Estimates from a network trained on simulations for possibly hypothetical materials.

Task: estimate the ML-r2SCAN result for Pt2Sn3 on a GaAs(001) substrate.
Answer: interfacial energy 0.83 J/m²

Q: What does ML-r2SCAN+rVV10 give for LuMg(110) [Pm-3m] on a ZnGeP2(110) [I-42d] substrate (remark: this method failed a lab check)?
A: The interface separation energy is 2.64 J/m².

Task: estimate the ML-r2SCAN result for rubidium sodium lead sulfide (Rb2Na14Pb3S14) in Immm, No. 71 (remark: without LO-TO splitting).
Answer: highest optical phonon frequency at Γ 332 1/cm

Q: What does ML-r2SCAN+rVV10 with HSE06 band edges give for P on Ag's site in YAg3P2S8 in C2/c (in the growth that favours it most) (remark: further charges may be stable)?
A: The defect formation energy with EF halfway between the VBM and CBM is 1.92 eV.

Q: What does ML-r2SCAN with HSE06 band edges give for a Na-site vacancy (V_Na) in NaLi3GeO4 in Pmm2, No. 25 (remark: further charges may be stable)?
A: The E(0/−) - E_VBM is 1.58 eV.

Q: What does ML-HSE06 give for praseodymium titanium oxide (PrTiO3) in Pmc21, No. 26?
A: The high-frequency dielectric constant ε∞ is 5.08.

Q: What does ML-r2SCAN+rVV10 give for amorphous Zr–Si–O (31.3 at.% Zr, 2 at.% Si and 66.7 at.% O) (remark: a learned potential made the glass)?
A: The elastic modulus is 137 GPa.

Task: estimate the ML-r2SCAN result for mercury cadmium sulfide (HgCd4S5) in I-4, No. 82.
Answer: static εr 10.9

Q: What does ML-HSE06 give for amorphous GeSiTe (atomic ratio Ge:Si:Te = 21:26:53) (remark: a learned potential made the glass)?
A: The estimated band gap excluding tail states is 1.52 eV.

Q: What does ML-r2SCAN give for MgRuPt7 in I4mm?
A: The bare plasma frequency ωpl is 4.32 eV.

Q: What does ML-r2SCAN give for MgNi6Zn5 intermetallic in Immm, No. 71?
A: The formation energy per atom is -0.23 eV/atom.

Q: What does ML-r2SCAN give for the (102) face of calcium magnesium silicide (CaMg6Si2) in P4/mmm, No. 123?
A: The vacuum work function is 3.65 eV.